Please note that all values here are machine-learned estimates of the indicated method's results, not actual calculations or measurements. Some random noise has been added.

In ML-predicted r2SCAN, the film-substrate work of separation (including relaxation, with the impurity remaining on the surface where it is more stable) associated with IrO2(110) (rutile structure) coated with Al3Sc(111), with Cl at 10.0 atoms per nm² at the boundary (remark: not checked against measurements) is 2.26 J/m².
In the case of CaF2(111) (fluorite structure) covered first with 7.9 atoms of Cl per square nanometre and then with Sb(0001) (remark: not checked against measurements), the film-substrate work of separation (including relaxation, with the impurity remaining on the surface where it is more stable) from ML-predicted r2SCAN is 0.0 J/m2.
The ML-predicted r2SCAN data give the separation energy per unit area (after relaxation, impurity kept on the side that minimizes the energy) for Sn(100)/C49-type HfSi2(111) with H at 1 monolayer coverage between film and substrate (remark: not checked against measurements) as about 0.09 J/m2.
With exchange and correlation described by ML-predicted r2SCAN, the relaxed separation energy per unit area for the Re(0001)/tugarinovite-type MoO2(010) interface after the addition of 13.7 H atoms per square nanometre (remark: not checked against measurements) is 0.2 J/m2.
The ML-predicted r2SCAN+rVV10 functional places the relaxed interfacial work of separation for the Tl(0001)/sinoite-type Si2N2O(110) junction incorporating B at a coverage of 0.60 ML (remark: this method failed its lab check) at 1.1 J/m2.
ML-predicted r2SCAN relaxed adhesion energy (work per area to split the interface, minimized over which surface keeps the impurity) for the Pt(001)-on-Li-ended γ-LiAlO2-type LiAlO2(101) interface carrying 4.0 atoms of N per square nanometre (remark: not checked against measurements): 0.57 J/m².
Method: ML-predicted r2SCAN+rVV10; property: interfacial work of separation (both surfaces relaxed, impurity retained by the one that binds it more strongly); structure: the Mo(110)/LaOCl(001) (matlockite structure) stack with O at an areal density of 2.4 nm^-2 between the layers (remark: this method failed a lab check: a work of adhesion's change between two substrates); value: 0.95 J/m².
The ML-predicted r2SCAN+rVV10 impurity-modified work of separation for Al(001) on rutile-type TiO2(110) with N impurities at 1.4e15 cm⁻² where the two meet (remark: this method failed a lab check: a work of adhesion's change between two substrates) is about 1.8 J/m2.
Estimated relaxed film-substrate work of separation for Pb(111) deposited over Cl impurities at 5.2e14 cm⁻² on Hf-ended HfB2(0001) (aluminium diboride structure) (remark: not checked against measurements) (ML-predicted r2SCAN): 0.4 J/m2.
For a film of Fe(110) on BaO-ended BaTiO3(001) (cubic perovskite structure) with 9.5 atoms of Cl per square nanometre at the interface (remark: this method failed a lab check: a work of adhesion's change between two substrates), the relaxed work of separation (impurity left on the energetically preferred surface) expected from ML-predicted r2SCAN+rVV10 is 0.38 J/m².
As for Cu(001) in contact with Ta-ended TaB2(0001) (aluminium diboride structure) across an interface containing S at an areal density of 7.6 nm^-2 (remark: this method has passed no lab check, and failed one on pairs that react), the work of adhesion (energy per area to part the interface into relaxed surfaces, leaving the impurity where the energy is lower) with ML-predicted r2SCAN+rVV10 comes out at 1.32 J/m2.
ML-predicted r2SCAN+rVV10 predicts the relaxed interfacial work of separation for Rh(111) on Si-ended La2SiO5(010) (X1 oxyorthosilicate structure) with S at 4.8 atoms per nm² where the two meet (remark: this method failed a lab check: a work of adhesion's change between two substrates) to be 0.6 J/m².
The entry for the In(101)/C40-type NbSi2(0001) junction incorporating 11.4 atoms of B per square nanometre (remark: this method has passed no lab check, and failed one on pairs that react) records the ML-predicted r2SCAN+rVV10 relaxed work of separation (cost per unit area of detaching the film, with the impurity on the more favourable face) as 1.35 J/m2.
